Estimates, from a fitted model

For each compound: ML-estimated static dielectric constant; ML-estimated enthalpy of formation [eV/atom]; ML-estimated band gap [electron-volts]; ML-estimated Debye θ [kelvins]; ML-estimated volume per atom [Å^3]
Sr3CaNb2O9 is 32.8 -3.25 3.88 464 13.88
Sr0.5Mg0.5O is 12.0 -3.03 5.78 536 13.43
CoTeWO6 is 14.3 -1.62 3.10 318 12.95
CaCo0.92Fe0.16Ti1.84Hf0.08O6 is 47.2 -2.95 1.98 591 10.78
YbZnO3 is 18.0 -2.69 3.34 412 11.70
Ba1.9Sr0.1TbNbCe0.018O6.036 (I4/m) is 39.8 -3.40 3.76 407 15.17
K2W0.94Mo0.06O3 is 8.8 -2.01 1.71 272 17.43
P2CoH4O8 is 5.8 -1.80 4.34 475 9.93